Calculated results with some random noise added

| Compound | Space group | Case | Method | Remark | E(0/+) - E$_{VBM}$ [eV] |
|---|---|---|---|---|---|
| 4H-SiC | P63mc | As on Si's site next to a vacancy of Si | approximate HSE06 | As_Si–v_Si(+1) can rearrange into a lower defect; As_Si–v_Si(0) can rearrange into a lower defect; As_Si–v_Si can rearrange into a lower defect | 0.31 |